ML estimates (not simulated directly)

La2ThMn4Si4C3 (space group P4/mmm) | ML-DFT-r2SCAN | Young modulus: 203 GPa
Sr3HgPdO6 (space group R-3c) | ML-DFT-r2SCAN | phonon contribution to the Helmholtz free energy (T = 50 K): 50.7 meV atom⁻¹
Ca2Zn3Pt (space group Imma) | ML-DFT-r2SCAN | plasmonic quality factor −ε_1/ε_2 at 633 nm: 0.85
CoNiSi (space group Pnma) | ML-DFT-r2SCAN | plasmonic quality factor −ε_1/ε_2 at 633 nm: 0.08